Machine-learning estimates, not calculations

[ML-predicted r2SCAN+rVV10] NbIr(101)/BeO2H2(101) interface (remark: this method failed a lab check: work of separation): W_sep = 1.05 J/m²
[ML-predicted r2SCAN+rVV10] film of Cd(0001) on Li2O(111) (remark: this method failed a lab check: a work of adhesion's change between two substrates): W_sep = 0.46 J/m²